Surrogate-model predictions

Q: What does ML-predicted HSE06 give for O on the F sublattice with Se substituting for F as its nearest neighbour in fluorite CaF2?
A: The pair binding energy at total charge +4 is 0.72 eV.

Q: What does estimated HSE06 give for In on Hf's site next to Nb on Hf's site in monoclinic HfO2 (space group P21/c)?
A: The stabilization energy of the pair in In_Hf(0) + Nb_Hf(+1) → In_Hf–Nb_Hf(+1) is 0.12 eV.

Q: What does ML-estimated HSE06 give for As_Se–V_Se pair carrying total charge +1 in zinc-blende ZnSe?
A: The long-range migration barrier is 1.72 eV.

Q: What does estimated HSE06 give for Hf occupying one Zn site paired with substitutional Sn on the Zn site at nearest-neighbour distance in wurtzite ZnO (remark: shallow levels aren't counted)?
A: The transition level above valence band (+4/+3) is 1.57 eV.

Task: estimate the ML-predicted HSE06 result for one C atom in an interstitial position and the F_i defect on neighbouring sites in cubic diamond (C).
Answer: binding energy (positive if they attract) (C_i(0) + F_i(-1) → C_i–F_i(-1)) 1.61 eV

Q: What does ML-HSE06 give for one Hf atom in place of a host Ga atom immediately neighbouring one Mo atom in place of a host Ga atom in zinc-blende GaAs?
A: The fixed-charge binding energy (q = 0) is 0.45 eV.

Task: estimate the surrogate HSE06 result for W replacing an In atom paired with a Fe interstitial in bixbyite In2O3 (remark: shallow levels aren't counted).
Answer: transition level above valence band (+4/+3) 1.24 eV

Q: What does surrogate HSE06 give for C on O's site next to P on Zr's site in monoclinic ZrO2?
A: The binding energy for all-neutral constituents is 3.52 eV.

Q: What does ML-HSE06 give for a vacancy of O next to interstitial Be in θ-Al2O3 (remark: shallow levels aren't counted)?
A: The ε(+4/+2) − E_V is 2.1 eV.

Q: What does ML-predicted HSE06 give for the F_Sb-Cr_i pair in zinc-blende GaSb?
A: The complex binding energy for total charge 0 is 1.24 eV.

Task: estimate the estimated HSE06 result for an Al_Ga substitution next to Y in place of one In atom in InGaZnO4 (space group P2/m) (an ordered alloy).
Answer: charge-neutral pair binding energy 0.03 eV

Task: estimate the ML-predicted r2SCAN result for the interstitial F atom [+1] in AlAs (zinc-blende).
Answer: migration energy 1.37 eV

Q: What does ML-predicted r2SCAN give for the +2 state of interstitial Mn in SiC (4H)?
A: The long-range migration barrier is 2.85 eV.

Q: What does estimated HSE06 give for the nearest-neighbour configuration of Li at a site normally held by In and the N-on-As substitution in In0.5Ga0.5As, with In and Ga in alternate (001) planes (the real alloy is mostly random)?
A: The neutral complex dissociation energy is 0.31 eV.

Task: estimate the ML-estimated HSE06 result for a Na_i interstitial beside an extra, interstitial carbon atom in wurtzite AlN (remark: shallow levels aren't counted).
Answer: transition level above valence band (+2/+1) 1.7 eV

Q: What does estimated HSE06 give for the +1 state of the In interstitial in LiTaO3 (rhombohedral)?
A: The rate-limiting migration barrier is 1.16 eV.

Q: What does surrogate HSE06 give for As substituting for Zr beside an Ag atom occupying a Zr site in HfZrO4 (space group Pc) (an ordered alloy) (remark: shallow levels aren't counted)?
A: The ε(-2/-4) referenced to the valence band edge is 3.86 eV.

Q: What does ML-HSE06 give for one Nb atom in place of a host Ga atom next to La substituting for Ga in wurtzite GaN?
A: The energy released by the reaction La_Ga(0) + Nb_Ga(+2) → La_Ga–Nb_Ga(+2) is 0.33 eV.

Task: estimate the ML-estimated HSE06 result for the 1NN complex of Ge on the La sublattice with Nb substituting for La in hexagonal La2O3.
Answer: complex binding energy, Ge_La(-1) + Nb_La(0) → Ge_La–Nb_La(-1) 0.45 eV

Task: estimate the estimated HSE06 result for the +5 state of interstitially diffusing Re in rutile SnO2.
Answer: hopping barrier for long-range diffusion 1.67 eV

Task: estimate the estimated HSE06 result for the Pd-on-Ge substitution as a nearest neighbour of a vacant Ge site in zinc-blende SiGe (space group F-43m) (an ordered alloy) (remark: shallow levels aren't counted).
Answer: ε(-1/-2) above the valence band maximum 0.68 eV

Q: What does ML-estimated HSE06 give for substitutional Sr on the Ge site as a nearest neighbour of a single Hf atom replacing Ge in quartz-type GeO2?
A: The stabilization energy of the pair in Hf_Ge(0) + Sr_Ge(0) → Hf_Ge–Sr_Ge(0) is 0.91 eV.

Q: What does ML-HSE06 give for lutetium at a magnesium site paired with a V_Mg vacancy in rock-salt MgO?
A: The binding energy (positive if they attract) (Lu_Mg(+1) + v_Mg(0) → Lu_Mg–v_Mg(+1)) is 0.45 eV.

Q: What does ML-predicted HSE06 give for the first-neighbour pair formed by a vacancy left by a missing Zn atom and an extra Li atom between lattice sites in zinc-blende ZnS?
A: The fixed-charge binding energy for v_Zn(-2) + Li_i(+1) → v_Zn–Li_i(-1) is 1.93 eV.

Q: What does ML-r2SCAN give for interstitial tungsten diffusion in HfSiO4 (space group I41/amd) (zircon-type, charge +3)?
A: The activation energy for migration is 1.06 eV.

Task: estimate the ML-predicted HSE06 result for a Li atom occupying a W site beside Hf substituting for W in 2H-WS2.
Answer: binding energy of the -3 complex -0.09 eV

Task: estimate the estimated HSE06 result for a nearest-neighbor pair of yttrium replacing a boron atom and magnesium substituting for boron in h-BN (space group P63/mmc).
Answer: defect-pair binding energy for Mg_B(-1) + Y_B(0) → Mg_B–Y_B(-1) 0.64 eV

Task: estimate the ML-HSE06 result for the Fe_Sr-P_O complex in antiferrodistortive SrTiO3 (remark: shallow levels aren't counted).
Answer: +3/+1 transition level relative to the CBM (downward) 1.33 eV

Task: estimate the estimated HSE06 result for the Cu_B–V_B complex carrying total charge 0 in zinc-blende BAs.
Answer: energy barrier for diffusion (excluding formation) 3.16 eV

Task: estimate the surrogate HSE06 result for the As_Si-K_i pair in α-quartz SiO2.
Answer: binding energy of the 0 complex 1.72 eV

Task: estimate the estimated HSE06 result for one Cu atom in place of a host La atom in the first coordination shell of H at an interstitial site in rhombohedral LaAlO3 (space group R-3c).
Answer: fixed-charge binding energy for Cu_La(-1) + H_i(+1) → Cu_La–H_i(0) 1.16 eV

Q: What does ML-estimated HSE06 give for the S_Ge substitutional defect paired with an extra Cr atom between lattice sites at nearest-neighbour distance in diamond-cubic Ge (space group Fd-3m) (remark: shallow levels aren't counted)?
A: The charge transition level (+1/0) below the conduction band minimum is 0.16 eV.